Estimates, from a fitted model

Columns: ML-estimated atomic volume Ω [Å³/atom]; ML-estimated bulk modulus [GPa]; ML-estimated heat conductivity [W/(m K)]; ML-estimated formation enthalpy [eV/atom]
La₄TaMnAsO₈ | 15.6 116 1.74 -3.23
Rb2SiH2Br4O2 | 24 13.8 0.60 -1.73
Na4H10Ba8O13 | 14.6 40.1 2.25 -2.03
CrW₂PO₈ | 11.6 151 6.5 -2.27
RbNbGeO₅ | 15.2 78 1.66 -2.44
BaH₂C₂O₄ | 12.5 29.0 1.66 -1.56
Sr₄Dy₂Sn₂S₁₁ | 24 59 1.00 -1.84
Yb₀.₉₉Bi₀.₀₁AgO₂ | 15.3 111 3.58 -2.37